Estimated by a model fitted to DFT

According to ML-estimated r2SCAN+rVV10, Ti3AlN (100) grown on Ca (111) has a work of interfacial separation of 1.6 J m-2. At the ML-estimated r2SCAN+rVV10 level, Ru5Si3 (110) grown on RbCl (110) (remark: this method failed a lab check: work of separation) shows a work of interfacial separation of 0.6 J m-2. According to ML-estimated r2SCAN+rVV10, Ti3Ge (101) grown on LaYO3 (110) (remark: this method failed a lab check: work of separation) has a work of interfacial separation of 2.1 J m-2. At the ML-estimated r2SCAN+rVV10 level, Zr3Te (110) grown on V3B2 (201) shows a work of interfacial separation of 4.4 J m-2. According to ML-estimated r2SCAN+rVV10, Pb2O3 (10-1) grown on Sc2Te3 (001) has a work of interfacial separation of 1.2 J m-2. At the ML-estimated r2SCAN+rVV10 level, Pm-3m SrHg(100) on P4/nmm WO3(001) (remark: this method failed a lab check: work of separation) shows a work of interfacial separation of 2.7 J m-2. According to ML-estimated r2SCAN+rVV10, Pm-3m VIr3(100) on Fm-3m ZrB12(111) has a work of interfacial separation of 6.2 J m-2. At the ML-estimated r2SCAN+rVV10 level, I4/mcm Ir3Si(110) on P6/mmm YSi2(11-20) shows a work of interfacial separation of 4.7 J m-2. At the ML-estimated r2SCAN+rVV10 level, Ca2Si (001) grown on SbI3 (10-11) shows a work of interfacial separation of 1.3 J m-2. According to ML-estimated r2SCAN+rVV10, K (110) grown on AgTcO4 (001) (remark: this method failed a lab check: work of separation) has a work of interfacial separation of 1.3 J m-2. At the ML-estimated r2SCAN+rVV10 level, NiAl(110) on PbF2(111) (fluorite structure) (remark: this method failed a lab check: a work of adhesion's change between two substrates) shows a work of separation (WoS) of 1.1 J m-2. At the ML-estimated r2SCAN+rVV10 level, Ti-terminated Ti5Si3 (0001) (Mn5Si3 type) covered by Pd (111) (remark: this method has passed no lab check, and failed one on pairs that react) shows a work of separation (WoS) of 4.7 J m-2.